{"formula": "Si₂OS₃", "sg": "C2", "case": "O vacancy defect", "xc": "ML-r²SCAN with HSE06 band edges", "remark": "further charges may be stable", "transition level ε(+1/0) measured from the VBM [eV]": 0.85}
{"formula": "Zn₂HfTiN₄", "sg": "P3m1", "xc": "ML-r2SCAN", "average linear thermal expansion coefficient at room temperature [ppm/K]": 9.3}
{"formula": "Pd7Al12", "sg": "Cm", "xc": "ML-r2SCAN", "plasma energy [eV]": 4.61}
{"formula": "Ti₅TaPt₆", "sg": "Immm", "case": "(123) surface", "xc": "ML-r2SCAN", "work function φ [eV]": 4.43}
{"formula": "Os₄CoSiB₂", "sg": "I4/mcm", "case": "(111) surface", "xc": "ML-r2SCAN", "r2SCAN-calculated adsorption energy E_ads for COOH [eV]": -1.73}
{"formula": "Tl24Fe7Co48Ni", "sg": "F-43m", "xc": "ML-r2SCAN", "shear modulus μ [GPa]": 32.2}
{"formula": "ω-Hf", "case": "copper dissolved at low concentration", "xc": "ML-r2SCAN", "solution energy relative to the elemental solute [eV]": 0.66}
{"formula": "C₅H₆O₃", "sg": "P2₁2₁2₁", "xc": "ML-r²SCAN+rVV10", "E_form [eV per atom]": -0.44}